Rough figures, taken from calculations and perturbed at random.

Modelling Sn migration by the interstitial mechanism in ZnTe (F-43m, zinc-blende, charge +2) with approximate DFT-HSE06, one finds that the migration barrier for 3D percolation is 1.17 eV.
The predicted association energy (> 0 is attractive) for neutral pair from neutral constituents for the Ge-Ti pair (Ge(Si)–Ti(Si)) in 4H-SiC, using approximate DFT-HSE06, is about -0.1 eV.
Within approximate DFT-HSE06, the maximum E_saddle among steps that move the dopant for diffusion of O-site Cl via O vacancies in bixbyite Sc2O3 (+1 charge state) (remark: At the lowest form or the saddle a carrier is only weakly bound, and spreads over much of the supercell) comes to about 2.20 eV.
We report the approximate PBE0 ε(0/-1) − E_v for a Mg vacancy in MgO as about 0.73 eV.
The approximate DFT-r2SCAN data give the valence band step from InP to In0.5Ga0.5As for the interface of In0.5Ga0.5As grown on (001) InP as about 0.3 eV.
In the case of P for Si in the film (site 19, with 7 Ti and 2 Si as neighbours) at a contact of amorphous Ti0.50Si0.50 on Si, wide sample 5, the E_seg (bulk → site) from approximate HSE06 (VASP, unrelaxed, datasets: semicore) is about -0.8 eV.
This section concerns Ru migration by the interstitial mechanism in AlN (P63mc, wurtzite, charge +2), whose migration barrier ΔE_m in all three dimensions (upper limit) in approximate DFT-r2SCAN is 3.4 eV.
System: Li in Pd at 800 K; functional: approximate DFT-r2SCAN; minimum segregation energy: about -0.2 eV.
For the Si1−xGex (x = 0.4375)–Si heterointerface, strained to Si (001), we find the approximate HSE06 with spin–orbit coupling conduction band step from the first layer to the second layer to be -0.17 eV.
Note on InAs on GaSb(001) with Cu incorporated interstitially at the interface (sheet concentration of 1.33×10¹⁴ atoms/cm²): interfacial segregation energy relative to bulk GaSb with approximate DFT-HSE06 is -0.16 eV.
With the approximate r²SCAN+rVV10 with HSE06 band edges functional, the Schottky barrier to the conduction band for P-6m2 MoC(10-10) on Pna21 BiInO3(010) (remark: this method failed a lab check: a barrier's change between two metals on one substrate) works out to about 1.82 eV.
Question: For the InxGa1−xP (x = 0.8125)–In0.875Ga0.125As0.375P0.625 heterointerface, strained to InP (001), what is the conduction band step from the first layer to the second layer in approximate HSE06 with spin–orbit coupling? Answer: about -0.21 eV.
We consider HgI2 on In2Se3-oct, for which the approximate r²SCAN+rVV10 with HSE06 band edges conduction band step from the bottom layer to the top layer is 1.5 eV.
As for Bi on Si's site next to Bi on Si's site in diamond cubic Si (Fd-3m), the lowest energy found relative to the nearest-neighbour configuration for defects 3.85 Å apart in charge state +2 with approximate DFT-r2SCAN comes out at about 0.02 eV.
Going by approximate HSE06 with spin–orbit coupling, the conduction band step from the first layer to the second layer for GaSb/In0.0625Al0.9375As0.3125Sb0.6875 on GaSb(001) should be 0.56 eV.
When a film of NdCuS2(001) on MgCl2(0001) (remark: 4f levels left out) is treated with approximate r²SCAN+rVV10 with HSE06 band edges, the conduction band step from the substrate to the film is -1.55 eV.
